The numbers that follow are not calculations or measurements: all are machine-learned estimates of what the specified method would give. Some random noise has been added.

The short answer is that the estimated HSE06 binding energy (separated minus paired, all defects neutral) for a pair of adjacent defects in single-layer WS2 comprising carbon at a site normally held by S and an adsorbed zirconium atom is 3.6 eV.
The segregation energy per atom (most stable interface position minus a position inside the semiconductor) that estimated r2SCAN assigns to nitrogen at an interstitial site placed at the Cr3Ge-on-Ge (111) interface (remark: an idealized interface) is -2.0 eV.
In this work, the defect binding energy (pair and separate parts all uncharged, positive means bound) for the 1NN complex of strontium on the W sublattice with the strontium-on-W substitution in single-layer WS2 at the estimated HSE06 level is 0.9 eV.
If estimated HSE06 is used for the lanthanum-magnesium pair (La_{Ge}–Mg_{Ge}) in zinc-blende Si0.5Ge0.5 (F-43m, an ordered alloy), the resulting association energy for neutral pair from neutral constituents (isolated defects minus complex) is about 1.4 eV.
Using estimated r2SCAN, we find that the interfacial work of separation (both surfaces relaxed, impurity retained by the one that binds it more strongly) for a film of Pd (001) on bixbyite-structured In2O3 (110) with fluorine at an areal density of 12.4 nm^-2 at the interface (remark: not checked against measurements) is 0.69 J m⁻².
The short answer is that the estimated HSE06 complex binding energy for neutral defects (energy cost of separating the pair) for B on Hf's site next to Co on Zr's site in HfZrO4 (Pc, an ordered alloy) is 0.3 eV.
